Surrogate-model predictions

At the estimated HSE level, W on Hf's site next to interstitial Fe in monoclinic HfO2 (P21/c) (remark: shallow levels aren't counted) shows a transition level above valence band (0/-1) of 4.66 eV.